Machine-learning estimates, not calculations

Compound  Space group  System  Method  Remark  Result
β-Ga2O3  C2/m  Be on Ga's site next to Se on O's site  ML-estimated HSE06  shallow levels aren't counted  (+/-) level relative to the valence band maximum 2.03 eV
cubic Y<sub>2</sub>O<sub>3</sub>  -  oxygen-site sulfur next to a vanadium interstitial defect  ML-HSE06  shallow levels aren't counted  (0/-) level relative to the valence band maximum 5.14 eV
Al2O3  R-3c  Se migration by the vacancy mechanism, corundum, on O's site, paired with a vacancy of O, charge +2  ML-predicted r2SCAN  -  migration barrier 2.76 eV
CuAu-I ordered InGaAs<sub>2</sub>  -  manganese-tin pair (Mn<sub>In</sub>–Sn<sub>In</sub>), an ordered alloy  surrogate HSE06  -  complex binding energy ((Mn<sub>In</sub>-Sn<sub>In</sub>)<sup>×</sup> formed from Mn<sub>In</sub>′ + Sn<sub>In</sub><sup>•</sup>, energy released on pairing) 0.26 eV
zinc blende CdTe  F-43m  iodine-vacancy pair (I<sub>Te</sub>–V<sub>Te</sub>)  ML-HSE06  shallow levels aren't counted  (3+/+) level relative to the valence band maximum 0.79 eV
C  Fd-3m  arsenic-cobalt pair (As<sub>C</sub>–Co<sub>i</sub>)  estimated HSE06  shallow levels aren't counted  (+/0) level relative to the valence band maximum 2.9 eV
wurtzite AlN  P6<sub>3</sub>mc  bromine-gallium pair (Br<sub>N</sub>–Ga<sub>Al</sub>)  ML-predicted HSE06  shallow levels aren't counted  (2+/0) level's depth below the conduction band minimum 1.45 eV
beta-Si<sub>3</sub>N<sub>4</sub>  -  carbon-sodium pair (C<sub>N</sub>–Na<sub>Si</sub>)  estimated HSE06  -  complex binding energy (neutral pair from neutral constituents, energy released on pairing) 2.69 eV
baddeleyite (ZrO<sub>2</sub>)  -  cadmium-gallium pair (Cd<sub>Zr</sub>–Ga<sub>Zr</sub>)  ML-HSE06  shallow levels aren't counted  (+/0) level's depth below the conduction band minimum 4.64 eV
zircon-type HfSiO<sub>4</sub>  -  indium-tin pair (In<sub>Hf</sub>–Sn<sub>Hf</sub>)  estimated HSE06  -  complex binding energy ((In<sub>Hf</sub>-Sn<sub>Hf</sub>)<sup>•</sup> formed from In<sub>Hf</sub><sup>•</sup> + Sn<sub>Hf</sub><sup>×</sup>, energy released on pairing) 0 eV
wurtzite GaN  P6<sub>3</sub>mc  silicon-copper pair (Si<sub>Ga</sub>–Cu<sub>i</sub>)  ML-estimated HSE06  -  complex binding energy ((Si<sub>Ga</sub>-Cu<sub>i</sub>)<sup>••</sup> formed from Si<sub>Ga</sub><sup>•</sup> + Cu<sub>i</sub><sup>•</sup>, energy released on pairing) -0.38 eV
tetragonal SnO  P4/nmm  interstitial iron (Fe<sub>i</sub>) diffusion, 2+ charge state  ML-predicted HSE06  -  migration barrier 0.51 eV